Estimated by a model fitted to DFT

Within surrogate r²SCAN+rVV10, P63mc MoN(10-10) on I4/mmm Cs2HgO2(101) (remark: this method failed a lab check: work of separation) is found to have a work of separation of 0.42 J/m².
a film of WC (11-20) on Ba2ZnN2 (001) was studied in surrogate r²SCAN+rVV10 (remark: this method failed a lab check: work of separation), where its work of separation equals 1.81 J/m².
a film of ScSi (010) on TaSe3 (10-2) was studied in surrogate r²SCAN+rVV10, where its work of separation equals 1.64 J/m².
a film of VH2 (111) on NiSi2 (111) was studied in surrogate r²SCAN+rVV10, where its work of separation equals 1.69 J/m².
Pm-3m SmRh(100) on Pbam Y4C5(100) was studied in surrogate r²SCAN+rVV10, where its work of separation equals 2.66 J/m².
Pa-3 PdSb2(100) on P63/mmc VP(10-10) was studied in surrogate r²SCAN+rVV10, where its work of separation equals 1.22 J/m².
Within surrogate r²SCAN+rVV10, Pm-3m Ti3AlC(100) on Pm-3m BaSnO3(100) (remark: this method failed a lab check: work of separation) is found to have a work of separation of 3.71 J/m².
a film of FeAl6 (001) on CoPt (100) was studied in surrogate r²SCAN+rVV10, where its work of separation equals 4.57 J/m².
a Cu3Au (111) coating on wurtzite-type BeO (11−20) was studied in surrogate r²SCAN+rVV10 (remark: this method failed a lab check: a work of adhesion's change between two substrates), where its work of separation equals 0.68 J/m².
a film of Be2C (111) on MgBe2N2 (0001) was studied in surrogate r²SCAN+rVV10, where its work of separation equals 3.3 J/m².
Within surrogate r²SCAN+rVV10, a film of SrHfO3 (010) on ZnIn2Se4 (100) is found to have a work of separation of 0.39 J/m².
P63/mmc Zr2InN(0001) on Imm2 Cu2GeTe3(010) was studied in surrogate r²SCAN+rVV10, where its work of separation equals 2.6 J/m².